{"compound": "CoInSn3", "space_group": "C2/m", "method": "ML-r2SCAN", "shear modulus [GPa]": 26.9}
{"compound": "GaAs(100) with a HfNi2Ga overlayer", "method": "ML-r²SCAN with HSE06 band edges", "remark": "this method failed a lab check", "electron barrier [eV]": 0.52}
{"compound": "(100) Al3B5O12 surface", "space_group": "P21/m", "method": "ML-r2SCAN", "ionization energy [eV]": 7.92}
{"compound": "Si(100) with a NbPtSi overlayer, with interfacial Ag", "method": "ML-r²SCAN with HSE06 band edges", "remark": "this method failed a lab check", "electron barrier [eV]": 0.59}
{"compound": "Rb3LiOsO4", "space_group": "C2/c", "method": "ML-r2SCAN", "hole mass [m_e]": 37}
{"compound": "(001) F30H10O2N10S12 surface", "space_group": "P-1", "method": "ML-r²SCAN+rVV10", "surface energy [J/m²]": 0.14}
{"compound": "ZnGeP2", "space_group": "I-42d", "system": "paired Ge-on-Zn and Zn-on-Ge antisites, charge: 0", "method": "ML-r2SCAN", "energy to exchange two nearby atoms [eV]": 1.06}
{"compound": "β-(InxGa1−x)2O3 (x = 0.125)/β-Al0.25In0.25Ga1.5O3 grown on β-AlGaO3(−201)", "method": "an ML model of a dielectric-dependent hybrid with spin–orbit coupling", "remark": "this method failed a lab check", "electron barrier from the first layer into the second [eV]": 0.16}